Neural-network predictions for known or invented materials:

ML-r²SCAN with HSE06's shift run on glassy Zr17.2Ti11.3Y5.8O65.7 (remark: a learned potential made the glass; this method failed a lab check) finished: predicted Eg (Tauc) = 4.39 eV
ML-r²SCAN with HSE06 band edges run on interface between YTe and Si(111) (remark: this method failed a lab check) finished: φBn = 0.41 eV
ML-GW (G0W0@HSE06) run on Ga7YSe20 (Cm) finished: predicted E_gap = 2.22 eV
ML-DFT-r2SCAN run on NbCoGe (P4/nmm), (101)-oriented surface finished: *CO adsorption energy ΔE from r2SCAN = -2.54 eV